1. KZrNiCl₇ (#53): ML-r2SCAN mean electron mass 16.6 electron masses
2. Cs₆K₂NaY₂ScI₁₈ (#225): ML-r²SCAN+U+rVV10 mean electron mass 4.0 electron masses
3. Si8H15NO2 (P-1): ML-r²SCAN+rVV10 mean electron mass 2.09 electron masses
4. Mg2AsTaO7 (Cm): ML-r2SCAN mean electron mass 0.91 electron masses
5. KCeAgS₃ (#63): ML-r²SCAN+rVV10 mean electron mass 33 electron masses
6. AcCoSbO6 (C2): ML-r²SCAN+U mean electron mass 15.2 electron masses
7. Rb₃LaY₂S₆ (#148): ML-r²SCAN+rVV10 mean electron mass 0.73 electron masses
8. H₃₇C₂₅N₅O₈ (#4): ML-r²SCAN+rVV10 mean electron mass 18.2 electron masses
9. FrHg₂RhCl₈ (#148): ML-r²SCAN+U+rVV10 mean electron mass 2.00 electron masses
10. Se₁₆H₂₀MnCl₈O₆ (#2): ML-r²SCAN+rVV10 mean electron mass 3.0 electron masses
11. Na₆PbCl₈ (#148): ML-r²SCAN+rVV10 mean electron mass 2.17 electron masses
12. Li₄BiNiO₆ (#5): ML-r²SCAN+U mean electron mass 5.2 electron masses
13. CrCoPtF₉ (#14): ML-r²SCAN+U mean electron mass 6.0 electron masses
14. MnGa₂Te₂S₂ (#5): ML-r²SCAN+rVV10 mean electron mass 0.96 electron masses
15. Cs3KZn2H8 (P-3m1): ML-r2SCAN mean electron mass 0.60 electron masses
16. CaMgRh2O5 (P21/m): ML-r2SCAN mean electron mass 1.29 electron masses